1. (111)-oriented NbMg₇Si₂N₉ surface in P2₁/m: ML-r²SCAN estimated E_g,surf 1.66 eV
2. AgLiZnSiTe4 in I-4: ML-r²SCAN electronic band gap at the r2SCAN level without SOC 1.42 eV
3. ThCe₂Ba₃Te₃Se₆ in P6₃/m: ML-r2SCAN+rVV10 shifted to the HSE06 gap refractive index n (λ = 589 nm) 3.01
4. K2SbPuSe4 in P2/m: ML-r2SCAN+rVV10 shifted to the HSE06 gap estimated offset of the absorption onset above the band gap 0.387 eV